Learned estimates of DFT results for real and hypothetical materials (not calculations)

We ran ML-HSE on Ra4GeBr4 (C2/m, #12) and found that its predicted smallest direct gap including spin–orbit coupling (SOC) is 0.96 eV.
We ran ML-r²SCAN+rVV10 on ScCuBaTe2Se (Cmcm, #63) and found that its predicted smallest direct gap including spin–orbit coupling (SOC) is 0.69 eV.
We ran ML-r²SCAN+rVV10 on La2STe2 (Ibam, #72) and found that its predicted smallest direct gap including spin–orbit coupling (SOC) is 0.54 eV.
When Hg6Tl2Np3KCl24 (P-1, #2) is calculated with ML-r²SCAN+rVV10, the predicted smallest direct gap including spin–orbit coupling (SOC) is 1.25 eV.
When WZn5MgCa6O15 (C2/m, #12) is calculated with ML-HSE, the predicted smallest direct gap including spin–orbit coupling (SOC) is 3.81 eV.
We ran ML-r²SCAN on Hf4CaFrSbO12 (P21, #4) and found that its predicted smallest direct gap including spin–orbit coupling (SOC) is 4.23 eV.
We ran ML-HSE on HfAuCsSe2S (Cmcm, #63) and found that its predicted smallest direct gap including spin–orbit coupling (SOC) is 1.45 eV.
When K3PtIn3O8 (R-3m) is calculated with ML-HSE, the predicted smallest direct gap including spin–orbit coupling (SOC) is 3.58 eV.